# Output of a DFT surrogate for materials that may not exist (not simulated directly)

We ran ML-HSE06 on B<sub>7</sub>H<sub>14</sub>ZnN<sub>2</sub>O<sub>11</sub>P<sub>2</sub> (P-1) and found that its predicted band gap in the presence of spin-orbit coupling is 6.8 eV.
We ran ML-r²SCAN on Zn<sub>2</sub>Ga<sub>3</sub>AlO<sub>8</sub> (Pccn) and found that its predicted band gap in the presence of spin-orbit coupling is 3.1 eV.